a-Al$_{2}$O$_{3}$-HfO$_{2}$-SrO (30.4 mol% HfO$_{2}$ and 9.6 mol% SrO, balance Al$_{2}$O$_{3}$) by ML-r2SCAN+rVV10 (remark: a learned potential made the glass) -> formation energy -3.34 eV/atom
Ta$_{74}$Pd$_{14}$Co$_{12}$ metallic glass by ML-DFT (r2SCAN) (remark: a learned potential made the glass) -> formation energy 0.05 eV/atom
Ca$_{52}$Zr$_{26}$Y$_{22}$ metallic glass by ML-DFT (r2SCAN) (remark: a learned potential made the glass) -> formation energy 0.19 eV/atom
a-GeO$_{2}$-TeO$_{2}$-SrO-Y$_{2}$O$_{3}$ (14.8 mol% TeO$_{2}$, 14.8 mol% SrO and 5.8 mol% Y$_{2}$O$_{3}$, balance GeO$_{2}$) by ML-r2SCAN+rVV10 (remark: a learned potential made the glass) -> formation energy -2.07 eV/atom